Estimated by a model fitted to DFT

surrogate r²SCAN run on CaF2 (Fm-3m), Ge migration by the vacancy mechanism, fluorite-type, on Ca's site, paired with a vacancy of Ca, charge -2 finished: migration barrier = 1.76 eV
surrogate HSE run on ZnTe (zinc telluride), Nb dopant on a Zn site next to a N dopant on a Te site (remark: shallow levels aren't counted) finished: transition level above valence band (0/-1) = 1.72 eV
ML-predicted HSE run on monoclinic zirconia (P2₁/c), Fe interstitial next to a Nb dopant on a Zr site finished: binding energy (positive if they attract) (Nb_Zr(0) + Fe_i(0) → Nb_Zr–Fe_i(0)) = 0.28 eV
ML-estimated HSE run on bixbyite yttrium oxide, Sr dopant on an Y site next to a Ca dopant on an Y site finished: binding energy (positive if they attract) (between neutral defects) = 0.67 eV